ML-r2SCAN predicts that Co4Sb3Al [P4/mmm, tetragonal] has a B0 of 130 GPa.
ML-r2SCAN gives orthorhombic perovskite GdGaO3 a B0 of 197 GPa.
ML-r2SCAN gives Na2GdYSe4 [R-3m, rhombohedral] a B0 of 41.8 GPa.
ML-r2SCAN gives TbTiN2 [R-3m, rhombohedral] a B0 of 223 GPa.
ML-r2SCAN predicts that Y5Ni2Zn [I4/mcm, tetragonal] has a B0 of 59 GPa.
ML-r2SCAN predicts that Y2NbVO8 [I-4] has a B0 of 152 GPa.
ML-r2SCAN+rVV10 gives Tc2Ag3I3O11F10 [P-1, triclinic] a B0 of 27.8 GPa.
ML-r2SCAN predicts that Ho5AsS5 [C2/m, monoclinic] has a B0 of 80 GPa.
ML-r2SCAN predicts that In3Ga9Fe4B8O36 [P1, triclinic] has a B0 of 196 GPa.
ML-r2SCAN gives V8In7 [Pm, monoclinic] a B0 of 84 GPa.
ML-r2SCAN predicts that Mg2GeS4 [I-4, tetragonal] has a B0 of 41.5 GPa.
ML-r2SCAN predicts that Cs4Mn2O9 [P1, triclinic] has a B0 of 17.3 GPa.
ML-r2SCAN+rVV10 predicts that TlAlS2 [I-42d, tetragonal] has a B0 of 38.7 GPa.
ML-r2SCAN gives Nb5ZrC2N4 [P4mm, tetragonal] a B0 of 311 GPa.
ML-r2SCAN gives Rh2CuSb [I4/mmm, tetragonal] a B0 of 203 GPa.
ML-r2SCAN+U predicts that VCo2AsPt2O12 [P312, trigonal] has a B0 of 221 GPa.